# Surrogate-model predictions for materials that may not exist (not simulated directly)

ML-DFT (r2SCAN) run on AlZn₂Au₄Ca (R-3m) finished: highest plasma frequency = 7.24 eV
ML-DFT (r2SCAN) run on NbZrB (P4/nmm) finished: highest plasma frequency = 5.52 eV
ML-DFT (r2SCAN) run on SnGaMg (Cm) finished: highest plasma frequency = 7.27 eV
ML-DFT (r2SCAN) run on LaPdSr2 (Immm) finished: highest plasma frequency = 3.06 eV